Compound; Functional; Remark; Effective workfunction Φ_eff [eV]
HfSiO4 with an Au3Hf overlayer; ML-r²SCAN; "a learned potential made the glass; this method failed a lab check"; 4.33